Surrogate-model predictions

According to ML-HSE06, Hf on Cu's site next to Na on Cu's site in cuprite Cu2O has an energy lowering upon pairing, Hf_Cu(-1) + Na_Cu(0) → Hf_Cu–Na_Cu(-1) of 0.11 eV.

According to ML-estimated HSE06, a complex of a Be atom at an interstitial site and interstitial Na in alpha-quartz SiO2 has a stabilization energy of the pair in Be_i(0) + Na_i(+1) → Be_i–Na_i(+1) of 0.68 eV.

According to estimated HSE06, the nearest-neighbour configuration of N at a site normally held by P and interstitial Li in zinc-blende InP has a binding energy of the neutral pair of 0 eV.

According to estimated HSE06, the first-neighbour pair formed by C at an interstitial site and B at a site normally held by Ga in wurtzite GaN has a binding energy (positive if they attract) (B_Ga(0) + C_i(+2) → B_Ga–C_i(+2)) of 2.25 eV.

At the ML-predicted HSE06 level, the Si_N substitutional defect immediately neighbouring the Zr_B substitutional defect in bulk hexagonal BN shows a binding energy (positive if they attract) (between neutral defects) of 3.11 eV.

According to ML-HSE06, a complex of substitutional W on the Zr site and Zn substituting for Zr at nearest-neighbour separation in monoclinic ZrO2 has a pair binding energy at total charge 0 of 1.18 eV.

According to ML-estimated HSE06, an O_i interstitial beside oxygen on the indium site in InGaZnO4 (P2/m) (an ordered alloy) has a charge-neutral pair binding energy of 1.36 eV.

According to ML-predicted HSE06, Sc on Ga's site next to Sn on Ga's site in beta-Ga2O3 has a binding energy for Sc_Ga(0) + Sn_Ga(+1) → Sc_Ga–Sn_Ga(+1) of 0 eV.

According to surrogate HSE06, Cu on the Zn sublattice adjacent to Ag substituting for Zn in wurtzite ZnO has an energy lowering upon pairing, Ag_Zn(-1) + Cu_Zn(0) → Ag_Zn–Cu_Zn(-1) of 0.19 eV.

At the ML-HSE06 level, B occupying one C site with Cr at an interstitial site as its nearest neighbour in cubic diamond (C) shows a binding energy (positive if they attract) (Fermi level at mid-gap) of 1.95 eV.

According to ML-estimated HSE06, a complex of one Ti atom in place of a host Be atom and F substituting for O at nearest-neighbour separation in wurtzite BeO has a binding energy (positive if they attract) (F_O(-1) + Ti_Be(-2) → F_O–Ti_Be(-3)) of 2.67 eV.

According to ML-HSE06, substitutional Li on the Al site adjacent to a single N atom replacing O in α-Al2O3 has a pair binding energy at total charge +3 of 3.85 eV.

At the estimated HSE06 level, Y on the Zr site beside a Hf atom occupying a Zr site in ZrSiO4 (I41/amd) shows a neutral complex dissociation energy of 0.13 eV.

According to ML-estimated HSE06, the K interstitial and one Cu atom in an interstitial position side by side in 4H-SiC has a binding energy of the pair in charge state +2 of -0.15 eV.

At the surrogate HSE06 level, a complex of an extra, interstitial lithium atom and an extra, interstitial nitrogen atom in rutile SnO2 shows a binding energy associated with Li_i(+1) + N_i(+1) → Li_i–N_i(+2) of -0.01 eV.

According to ML-HSE06, the Si-on-Te substitution adjacent to one Fe atom in place of a host Cd atom in zinc-blende CdTe has a binding energy when E_F lies at the conduction band's bottom of 0.09 eV.